ML estimates for materials that may not exist (not first-principles results)

Compound, Theory, Remark, Result
a-Y0.6Hf0.4O1.24N0.31/GaN interface, ML-r2SCAN with hybrid band edges, a learned potential made the glass; this method failed a lab check, CBO (Y0.6Hf0.4O1.24N0.31 − GaN) 1.31 eV
a-P0.6Si0.4O2.3/In2AsP interface, ML-r2SCAN with hybrid band edges, a learned potential made the glass; this method failed a lab check, CBO (P0.6Si0.4O2.3 − In2AsP) 4.98 eV
a-AlCoO3/GaN interface, ML-r2SCAN with hybrid band edges, a learned potential made the glass; this method failed a lab check, CBO (AlCoO3 − GaN) 1.54 eV
amorphous Nb0.8Ti0.2O2.06N0.23 on GaN, ML-r2SCAN with hybrid band edges, a learned potential made the glass; this method failed a lab check, CBO (Nb0.8Ti0.2O2.06N0.23 − GaN) 0.55 eV
a-Zr0.8Be0.2O1.8/Ge7Sn interface, ML-r2SCAN with hybrid band edges, a learned potential made the glass; this method failed a lab check, CBO (Zr0.8Be0.2O1.8 − Ge7Sn) 2.70 eV
a-Sm0.5P0.5O1.45N0.36/InGaAs2 interface, ML-r2SCAN with hybrid band edges, a learned potential made the glass; this method failed a lab check; 4f levels left out, CBO (Sm0.5P0.5O1.45N0.36 − InGaAs2) 3.67 eV
a-Hf0.8Zn0.2O1.8/GaN interface, ML-r2SCAN with hybrid band edges, a learned potential made the glass; this method failed a lab check, CBO (Hf0.8Zn0.2O1.8 − GaN) 1.67 eV
a-Ga0.8Hf0.2O1.6/4H-SiC interface, ML-r2SCAN with hybrid band edges, a learned potential made the glass; this method failed a lab check, CBO (Ga0.8Hf0.2O1.6 − 4H-SiC) -0.53 eV
amorphous Ca0.6Si0.4O1.4 on GaN, ML-r2SCAN with hybrid band edges, a learned potential made the glass; this method failed a lab check, CBO (Ca0.6Si0.4O1.4 − GaN) 2.45 eV
a-Sr0.8In0.2Te0.8N0.2/4H-SiC interface, ML-r2SCAN with hybrid band edges, a learned potential made the glass; this method failed a lab check, CBO (Sr0.8In0.2Te0.8N0.2 − 4H-SiC) -0.06 eV
a-Ga0.5Si0.5O1.5N0.17/GaN interface, ML-r2SCAN with hybrid band edges, a learned potential made the glass; this method failed a lab check, CBO (Ga0.5Si0.5O1.5N0.17 − GaN) 1.95 eV
a-Be0.8Hf0.2O1.2/4H-SiC interface, ML-r2SCAN with hybrid band edges, a learned potential made the glass; this method failed a lab check, CBO (Be0.8Hf0.2O1.2 − 4H-SiC) 1.60 eV